Estimated by a model fitted to DFT

wurtzite GaN (P6₃mc, hexagonal), (La_Ga–Nᵢ) defect complex by ML-estimated hybrid DFT (HSE06) -> binding energy (positive if they attract) (between neutral defects) 0.26 eV
HfO2 (Pca21), Al on Hf's site next to Mo on Hf's site by surrogate hybrid DFT (HSE06) -> binding energy (positive if they attract) (Fermi level at the conduction band's bottom) -0.39 eV
SiC (P6₃mc, hexagonal), migration of the chromium interstitial, 4H, q = +3 by surrogate DFT (r2SCAN) -> migration barrier 3.07 eV
theta-Al₂O₃, (Se_O–Hᵢ) defect complex by estimated hybrid DFT (HSE06) -> binding energy (positive if they attract) (Fermi level at the valence band's top) -1.1 eV